# Predictions of a model fitted to DFT for known or invented materials (not calculations)

We ran ML-r2SCAN meta-GGA on amorphous Al50Si35Y15 oxide (remark: a learned potential made the glass) and found that its ε(0) is 7.9.

When a-Ta2O5-ZrO2 (molar ratio 46:54) is calculated with ML-r2SCAN meta-GGA (remark: a learned potential made the glass), the ε(0) is 20.4.

We ran ML-r2SCAN meta-GGA on a-In2O3-SrO-Al2O3 (molar ratio 51.7:33.3:15) (remark: a learned potential made the glass) and found that its ε(0) is 14.0.

When a-Y2O3-Ta2O5 (molar ratio 57:43) is calculated with ML-r2SCAN meta-GGA (remark: a learned potential made the glass), the ε(0) is 19.5.

We ran ML-r2SCAN meta-GGA on amorphous CaO-doped TiO2 (14 mol% CaO) (remark: a learned potential made the glass) and found that its ε(0) is 28.8.

We ran ML-r2SCAN meta-GGA on amorphous Zn56Ag44 oxide (remark: a learned potential made the glass) and found that its ε(0) is 14.9.

When a-Zr0.71Y0.29O1.05N0.54 is calculated with ML-r2SCAN meta-GGA (remark: a learned potential made the glass), the ε(0) is 25.3.

When amorphous Nb2O5/Al2O3-doped ZnO (5.4 mol% Nb2O5 and 3.3 mol% Al2O3) is calculated with ML-r2SCAN meta-GGA (remark: a learned potential made the glass), the ε(0) is 14.3.

When a-Ta2O5-SiO2-B2O3 (molar ratio 57.3:38.7:4) is calculated with ML-r2SCAN meta-GGA (remark: a learned potential made the glass), the ε(0) is 12.7.

We ran ML-r2SCAN meta-GGA on a-Al0.63La0.37O0.64N0.57 (remark: a learned potential made the glass) and found that its ε(0) is 17.4.

We ran ML-r2SCAN meta-GGA on amorphous Hf84Ge6Ta6Si4 oxide (remark: a learned potential made the glass) and found that its ε(0) is 17.6.

We ran ML-r2SCAN meta-GGA on amorphous Ge18Te24As6Se52 (remark: a learned potential made the glass) and found that its ε(0) is 12.0.

When a-Nb2O5-Bi2O3-SiO2 (molar ratio 27.7:26.2:46.2) is calculated with ML-r2SCAN meta-GGA (remark: a learned potential made the glass), the ε(0) is 17.4.

We ran ML-r2SCAN meta-GGA on amorphous Si70Zr16B14 oxide (remark: a learned potential made the glass) and found that its ε(0) is 5.10.

We ran ML-r2SCAN meta-GGA on a-Sc2O3-SrO (molar ratio 46:54) (remark: a learned potential made the glass) and found that its ε(0) is 16.5.

When a-Ta2O5-SiO2-WO3 (molar ratio 44.9:33.3:21.7) is calculated with ML-r2SCAN meta-GGA (remark: a learned potential made the glass), the ε(0) is 12.6.

We ran ML-r2SCAN meta-GGA on a-Se47Sb30In14S9 (remark: a learned potential made the glass) and found that its ε(0) is 29.4.

When a-Y2O3-Al2O3 (30 mol% Al2O3, balance Y2O3) is calculated with ML-r2SCAN meta-GGA (remark: a learned potential made the glass), the ε(0) is 15.7.

We ran ML-r2SCAN meta-GGA on a-ZrO2-Ta2O5-SiO2-Lu2O3 (molar ratio 45.4:16:31.9:6.7) (remark: a learned potential made the glass) and found that its ε(0) is 14.1.

When amorphous Zn61Sr23Y13Al3 oxide is calculated with ML-r2SCAN meta-GGA (remark: a learned potential made the glass), the ε(0) is 13.3.

When a-Se52As36Ge12 is calculated with ML-r2SCAN meta-GGA (remark: a learned potential made the glass), the ε(0) is 10.5.

We ran ML-r2SCAN meta-GGA on a-SiO2-ZrO2-HfO2 (22 mol% ZrO2 and 22 mol% HfO2, balance SiO2) (remark: a learned potential made the glass) and found that its ε(0) is 8.7.

When a-ZrO2-MgO (molar ratio 66:34) is calculated with ML-r2SCAN meta-GGA (remark: a learned potential made the glass), the ε(0) is 20.3.

When amorphous Al34Y34Si32 oxynitride with 8% N is calculated with ML-r2SCAN meta-GGA (remark: a learned potential made the glass), the ε(0) is 10.6.

We ran ML-r2SCAN meta-GGA on a-Ta2O5-La2O3 (molar ratio 72:28) (remark: a learned potential made the glass) and found that its ε(0) is 19.8.

We ran ML-r2SCAN meta-GGA on a-Se55Ge32Ga13 (remark: a learned potential made the glass) and found that its ε(0) is 16.8.

We ran ML-r2SCAN meta-GGA on a-Se86Co11In3 (remark: a learned potential made the glass) and found that its ε(0) is 10.5.

When a-WO3-La2O3-Nb2O5 (molar ratio 76.5:14.8:8.6) is calculated with ML-r2SCAN meta-GGA (remark: a learned potential made the glass), the ε(0) is 12.4.

When a-Se43Ge39As18 is calculated with ML-r2SCAN meta-GGA (remark: a learned potential made the glass), the ε(0) is 16.1.

When a-Ta2O5-ZrO2-HfO2-SiO2 (16.8 mol% ZrO2, 8.4 mol% HfO2 and 6.7 mol% SiO2, balance Ta2O5) is calculated with ML-r2SCAN meta-GGA (remark: a learned potential made the glass), the ε(0) is 18.2.

We ran ML-r2SCAN meta-GGA on amorphous As74B14Sn12 oxide (remark: a learned potential made the glass) and found that its ε(0) is 8.2.

We ran ML-r2SCAN meta-GGA on amorphous Al40Si39Ca21 oxynitride with 49% N (remark: a learned potential made the glass) and found that its ε(0) is 9.8.